Machine-learning estimates:

Calculations on C16H19OP (#4) with ML-r2SCAN+rVV10 yield an estimated band gap of 3.80 eV.
Calculations on La2SrPtO6 (P21/c) with ML-DFT (r2SCAN) (remark: without LO-TO splitting) yield a highest zone-center phonon frequency of 628 cm⁻¹.
Calculations on Ge2TeSe3 (#36) with ML-r2SCAN+rVV10 yield a hole mass of 0.96 m_e.
Calculations on the Pm-3m BiMg(100)/Pcca BiGaO3(001) interface with ML-r2SCAN+rVV10 (remark: this method failed a lab check) yield a work of separation of 1.18 J/m².
Calculations on the (10-11) surface of ZrOs2Ni (P-31m) with ML-DFT (r2SCAN) yield an adsorption energy of CO by r2SCAN of -2.73 eV.
Calculations on a neutral missing O atom in Bi2AuO5 (#130) (in the oxygen-rich limit) with ML-DFT (r2SCAN) yield a formation energy of 0.62 eV.
Calculations on the Mg self-interstitial in Mg2ZnO3 (#164) (growth conditions giving the lowest defect formation energy) with ML-r2SCAN with HSE06 band edges (remark: further charges may be stable) yield a formation energy with Fermi level in mid gap of 4.84 eV.
With ML-DFT (r2SCAN), we obtain for the (100) facet of Li10ZnP4 (#215) a surface energy of 0.76 J/m².
With ML-r2SCAN+rVV10 with HSE06 band edges, we obtain for monolayer PtSe2 on Rh(111) (remark: this method failed a lab check) an electron barrier of 1.17 eV.
With ML-r2SCAN+rVV10, we obtain for amorphous Zn54Si27W13Ge6 oxide (remark: a learned potential made the glass) a formation energy of -2.16 eV/atom.
With ML-r2SCAN+rVV10, we obtain for PdS in bilayer form (remark: this method failed a lab check) a work of separation of 0.496 J/m².
Calculations on R-3m Bi2Te2S(0001) on P-3m1 La2O2S(01-11) with ML-r2SCAN+rVV10 with HSE06 band edges yield a valence offset (film less substrate) of 0.43 eV.